# Estimates from a network trained on simulations for possibly hypothetical materials (not first-principles results)

We ran ML-r2SCAN+rVV10 on rhombohedral Au2NbH2Cl4 (R-3m) and found that its electron effective mass along the c axis is 2.0 m0.

We ran ML-r2SCAN on monoclinic Rb2BiPSe4 (P2/m) and found that its electron effective mass along the c axis is 0.8 m0.

We ran ML-r2SCAN on orthorhombic YRhSe3 (Pnma) and found that its electron effective mass along the c axis is 1.0 m0.

We ran ML-r2SCAN+rVV10 on orthorhombic SnPSe (Pnna) and found that its electron effective mass along the c axis is 0.5 m0.

We ran ML-r2SCAN on trigonal BaGeRuO6 (P-31c) and found that its electron effective mass along the c axis is 16 m0.

We ran ML-r2SCAN on orthorhombic GeO (P2_12_12_1) and found that its electron effective mass along the c axis is 0.7 m0.

When Rb3AcO3 (Imma) is calculated with ML-r2SCAN+rVV10, the electron effective mass along the c axis is 0.4 m0.

When rhombohedral Ba2SrB6O12 (R-3c) is calculated with ML-r2SCAN, the electron effective mass along the c axis is 0.5 m0.

When trigonal CoS2O6F2 (P-3) is calculated with ML-r2SCAN+U, the electron effective mass along the c axis is 34 m0.

We ran ML-r2SCAN+rVV10 on orthorhombic RhPS4 (P222) and found that its electron effective mass along the c axis is 5 m0.

We ran ML-r2SCAN+U on CaNiSnO(PO4)2 (Pnma) and found that its electron effective mass along the c axis is 0.6 m0.

We ran ML-r2SCAN+U on orthorhombic K2LiV3P6O21 (Pmn2_1) and found that its electron effective mass along the c axis is 12 m0.

When orthorhombic CuPtSbS3 (P2_12_12_1) is calculated with ML-r2SCAN, the electron effective mass along the c axis is 0.6 m0.

We ran ML-r2SCAN+rVV10 on orthorhombic C10F14O (Cmc2_1) and found that its electron effective mass along the c axis is 3 m0.

When orthorhombic SrCa2HgBr8 (Pmmm) is calculated with ML-r2SCAN, the electron effective mass along the c axis is 0.6 m0.

When tetragonal Ba3CaCl8 (I4/mmm) is calculated with ML-r2SCAN+rVV10, the electron effective mass along the c axis is 1.4 m0.